# Values estimated by a neural network for materials that may not exist

We ran ML-DFT-r2SCAN on orthorhombic La$_2$Zr$_4$Zn$_3$O$_{14}$ (Cmcm, orthorhombic) and found that its predicted V(dE_g/dV) is 0.78 eV.
We ran ML-r²SCAN+rVV10 with HSE06 band edges on an Im$\bar{3}$m Na(110)/I4$_1$/amd HfSiO$_4$(100) Schottky contact (remark: this method failed a lab check) and found that its φ$_{Bp}$ is 5.70 eV.